Estimated by a model fitted to DFT

Calculations on the B_Al-K_Al complex in alpha-Al2O3 (space group R-3c) with ML-estimated HSE06 (remark: shallow levels aren't counted) yield a depth of the +3/+2 level below the CBM of 8.11 eV.

Calculations on the Ti_Zr-H_i complex in HfZrO4 (space group Pc) (an ordered alloy) with surrogate HSE06 (remark: shallow levels aren't counted) yield a distance of the -2/-3 level below the conduction band of 0.4 eV.

Calculations on a Li_i interstitial beside interstitial Cr in alpha-quartz SiO2 (space group P3221) with ML-HSE06 (remark: shallow levels aren't counted) yield a transition level below conduction band (+1/0) of 2.05 eV.

With ML-predicted HSE06, we obtain for Zn on the Ga site beside Cd at a Ga site in wurtzite GaN (remark: shallow levels aren't counted) an energy of the -1/-2 transition below the conduction band bottom of 1.97 eV.